A fitted model's guesses for known or invented materials (not calculations)

Within ML-HSE, Co48Si23C (Pm) is found to have a predicted E_g of 0.00 eV.
Within ML-HSE, a-Mg0.52Si0.38Ta0.1O1.53 (remark: a learned potential made the glass) is found to have a predicted gap with tail states of 5.33 eV.
Ag4Zn15Al (P4/mmm) was studied in ML-r²SCAN (remark: without LO-TO splitting), where its ω_max(Γ) equals 230 cm⁻¹.
Within ML-GW (G0W0@r²SCAN), LaZn3As3 (R-3) is found to have a predicted E_g of 1.19 eV.
Li6Mn5NbP6O32 (P21/m) was studied in ML-HSE, where its predicted E_g equals 2.35 eV.
Within ML-r²SCAN+rVV10, Ce2Tl4SnS7 (110) (P1) is found to have an ionization potential (IP) of 4.11 eV.
Y0.5Bi0.5InO3/NaTa0.5Sb0.5O3 on KTa0.75Sb0.25O3(001) was studied in an ML model of a dielectric-dependent hybrid with spin–orbit coupling (remark: this method failed a lab check), where its conduction band step from Y0.5Bi0.5InO3 to NaTa0.5Sb0.5O3 equals -0.65 eV.
a-In0.55Sn0.45O1.72 was studied in ML-r²SCAN+rVV10 (remark: a learned potential made the glass), where its Young's modulus (Y) equals 117 GPa.